Estimates, from a fitted model

For each compound: ML-estimated fundamental gap [electronvolts]; ML-estimated formation enthalpy [eV/atom]; ML-estimated bulk modulus B [GPa]; ML-estimated high-frequency relative permittivity
V₂CuP₆O₂₁: 2.74 -2.3 36.5 3.02
dichlorine monoxide: 2.77 0.02 8.8 3.81
TiCa2O4: 3.87 -3.4 139 4.36
Cs₂In₃TlSe₆ (cesium indium thallium selenide): 2.02 -0.9 19.0 5.4
KScO₀.₀₃S₁.₉₇: 3.17 -2.0 54 5.1
Na₂Ni₃S₄ (sodium nickel sulfide): 0.87 -0.74 47.0 7.5
Cu₁.₉₁Ag₀.₀₅S (copper silver sulfide): 1.97 -0.26 81 9.4
CoLiSe₂O₆: 3.77 -1.3 43.6 3.36
Li₂In₂SnSe₆ (lithium indium tin selenide): 2.06 -0.8 27.6 6.0
Rb₂CuPt₂Cl₈ (rubidium copper platinum chloride): 1.68 -1.2 16.5 3.54
Cu₂ZnSn₀.₆Si₀.₄Se₄: 1.31 -0.49 64 8.2
LiLuS₂ (lithium lutetium sulfide): 3.70 -2.1 54 5.1
SrRhTe₀.₂O₂.₈ (Pnma): 1.47 -2.0 138 6.3
ScLa₂TaO₇ (scandium lanthanum tantalum oxide): 4.23 -3.7 144 4.43
Ni₀.₄₅Nb₀.₅₅S₂ (nickel niobium sulfide): 0.57 -0.8 55 15.1
Cs₃Bi₁.₂Sb₀.₈I₉: 1.83 -1.0 12.6 5.8
La2.7Ca0.3Te4: 1.01 -1.8 55 10.3
Cs₂SnBr₂.₉₂Cl₃.₀₈: 3.55 -1.6 10.5 3.00
CsLa0.85Ga0.15SiSe4: 2.84 -1.4 20.8 5.0
CdCa₄NaAsO₈: 4.41 -2.6 96 3.29
Na2CoSnSe4: 1.41 -0.75 28.8 5.6
LiSmZnSe₃ (lithium samarium zinc selenide): 2.25 -1.5 44.4 6.4
Ba₃AsN: 1.06 -1.0 34.3 9.0
In₀.₃Ga₁.₇HgSe₄ (indium gallium mercury selenide): 1.88 -0.61 39.6 7.4